Machine-learning estimates, not calculations

compound	space group	system	functional	result
zinc-blende GaAs	F-43m	P–Te defect pair (PGa–TeAs)	estimated hybrid DFT (HSE06)	binding energy (positive if they attract) (between neutral defects) 0.62 eV
diamond-cubic Ge	Fd-3m	Ge–Li defect pair (Ge(i)–Li(i))	ML-hybrid DFT (HSE06)	binding energy (positive if they attract) (Ge_i(+2) + Li_i(+1) → Ge_i–Li_i(+3)) -0.21 eV